Estimates for ideal, clean interfaces

Pd7Se4(010) (P21212)/BaI2(101) (Pnma) was studied in estimated r2SCAN+rVV10 (remark: this method failed a lab check: work of separation), where its interface separation energy equals 0.83 J/m².

Within estimated r2SCAN+rVV10, Mo2N(101) (I41/amd)/Ta2GaC(0001) (P63/mmc) is found to have an interface separation energy of 4.83 J/m².